{"compound": "InTaO4(010) covered by Pd(111)", "method": "ML-r2SCAN+rVV10 with HSE06 band edges", "electron barrier [eV]": 2.38}
{"compound": "SrPdO3 (strontium palladium oxide)", "space_group": "Pm-3m", "system": "(310) facet", "method": "ML-DFT-r2SCAN", "work function [eV]": 5.50}